## amorphous P0.84Zn0.1Ga0.06O2.29
ML-r2SCAN+rVV10 results
remark: a learned potential made the glass
formation energy: -2.24 eV/atom

## silicon-antimony-tellurium-selenium glass (14 at.% Si, 21 at.% Sb, 59 at.% Te and 6 at.% Se)
ML-HSE06 results
remark: a learned potential made the glass
predicted band gap (tail states excluded): 1.53 eV

## Sr4Ti3MoO12 (C2/m)
ML-r2SCAN+U results
bulk elastic modulus: 184 GPa

## Be4Sn5As4 (F-43m), (110) surface
ML-r2SCAN+rVV10 results
ionisation energy: 4.76 eV

## Al6Bi4O15 (P3)
ML-r2SCAN results
formation energy: -2.49 eV/atom

## KBa2PuO6 (P2_1)
ML-r2SCAN results
effective mass of electrons: 37 m0

## Ho5CuS4 (C2/m)
ML-HSE06 results
remark: 4f levels left out
predicted band gap: 0.00 eV

## BaSr2TiO5 (Pnma)
ML-HSE06 results
predicted band gap: 4.73 eV

## β-Ga2O3(100) covered by Pt7Cu
ML-r2SCAN results
interfacial energy σ: 2.03 J/m²

## AlAs(100)/K2S3(110) heterointerface
ML-r2SCAN+rVV10 with HSE06 band edges results
VBO (AlAs − K2S3): 0.26 eV

## W3FeB4 (Pmm2)
ML-r2SCAN results
bare plasma frequency ω_pl: 4.29 eV

## CsKBi4Pd4 (Pmm2)
ML-HSE06 results
predicted band gap: 0.00 eV